# Estimates from a network trained on simulations (not first-principles results)

With ML-r²SCAN, we obtain for tetragonal Au4Rh8Nb3Ba21O4 in #139 a highest plasma frequency of 1.82 eV.
Calculations on tetragonal Rh4Sc3Ge in #123 with ML-r²SCAN yield a reflectance (633 nm) of 49.2 %.
With ML-r2SCAN+rVV10, we obtain for tetragonal Sc2K2As2Se in #139 a mean interband ε2 from 800 to 2500 nm of 2.7.
Calculations on orthorhombic GeIr4Bi5 in #65 with ML-r²SCAN yield a unscreened plasma energy of free electrons of 3.89 eV.